C4H4S4 in Pc | ML-r2SCAN+rVV10 (remark: without LO-TO splitting) | maximum zone-center phonon frequency (no LO-TO splitting) 3088 1/cm
YCrTeO6 in P-31c | ML-DFT-r2SCAN (remark: without LO-TO splitting) | maximum zone-center phonon frequency (no LO-TO splitting) 741 1/cm
K3SiO3(NH2) in P-1 | ML-DFT-r2SCAN (remark: without LO-TO splitting) | maximum zone-center phonon frequency (no LO-TO splitting) 3441 1/cm
MgTi3Zn2Si3 in Imma | ML-DFT-r2SCAN (remark: without LO-TO splitting) | maximum zone-center phonon frequency (no LO-TO splitting) 417 1/cm
LaSc3BSbS9 in R-3m | ML-r2SCANh (remark: without LO-TO splitting) | maximum zone-center phonon frequency (no LO-TO splitting) 694 1/cm
MoO3 in P63 | ML-DFT-r2SCAN (remark: without LO-TO splitting) | maximum zone-center phonon frequency (no LO-TO splitting) 1009 1/cm
ScCuP4SO11 in C2 | ML-DFT-r2SCAN (remark: without LO-TO splitting) | maximum zone-center phonon frequency (no LO-TO splitting) 1266 1/cm
CaY8Ni3F32 in C2/m | ML-r2SCAN+U (remark: without LO-TO splitting) | maximum zone-center phonon frequency (no LO-TO splitting) 549 1/cm
Zr3Co6Si4Ge2 in I4/mmm | ML-DFT-r2SCAN (remark: without LO-TO splitting) | maximum zone-center phonon frequency (no LO-TO splitting) 461 1/cm
Y2ScCl3O15 in P2/c | ML-DFT-r2SCAN (remark: without LO-TO splitting) | maximum zone-center phonon frequency (no LO-TO splitting) 1186 1/cm
FrAgThS3 in Cmcm | ML-r2SCAN+rVV10 (remark: without LO-TO splitting) | maximum zone-center phonon frequency (no LO-TO splitting) 312 1/cm
BaCdPtS4 in Ama2 | ML-r2SCAN+rVV10 (remark: without LO-TO splitting) | maximum zone-center phonon frequency (no LO-TO splitting) 385 1/cm
Cu6Ge5O14(CO4) in P1 | ML-DFT-r2SCAN (remark: without LO-TO splitting) | maximum zone-center phonon frequency (no LO-TO splitting) 1420 1/cm
RbTlF2 in Pmc21 | ML-DFT-r2SCAN (remark: without LO-TO splitting) | maximum zone-center phonon frequency (no LO-TO splitting) 291 1/cm
LaCrB4 in Pbam | ML-DFT-r2SCAN (remark: without LO-TO splitting) | maximum zone-center phonon frequency (no LO-TO splitting) 868 1/cm
FrCuNpTe3 in C2/c | ML-r2SCAN+rVV10 (remark: without LO-TO splitting) | maximum zone-center phonon frequency (no LO-TO splitting) 173 1/cm
AgIrCl2F4 in C2/m | ML-DFT-r2SCAN (remark: without LO-TO splitting) | maximum zone-center phonon frequency (no LO-TO splitting) 559 1/cm
BaIn3AlThN6 in P1 | ML-DFT-PBEsol (remark: without LO-TO splitting) | maximum zone-center phonon frequency (no LO-TO splitting) 709 1/cm
Ca3SO6 in C2/m | ML-DFT-r2SCAN (remark: without LO-TO splitting) | maximum zone-center phonon frequency (no LO-TO splitting) 883 1/cm
SrLaMnSnO6 in P1 | ML-r2SCAN+U (remark: without LO-TO splitting) | maximum zone-center phonon frequency (no LO-TO splitting) 689 1/cm
SrGdCuTe3 in Pnma | ML-r2SCAN+rVV10 (remark: without LO-TO splitting) | maximum zone-center phonon frequency (no LO-TO splitting) 163 1/cm
Ba2W3O10 in C2/m | ML-DFT-r2SCAN (remark: without LO-TO splitting) | maximum zone-center phonon frequency (no LO-TO splitting) 884 1/cm
Ca3Y2O6 in P21 | ML-r2SCANh (remark: without LO-TO splitting) | maximum zone-center phonon frequency (no LO-TO splitting) 597 1/cm
Zr3SnN2 in P63/m | ML-DFT-r2SCAN (remark: without LO-TO splitting) | maximum zone-center phonon frequency (no LO-TO splitting) 550 1/cm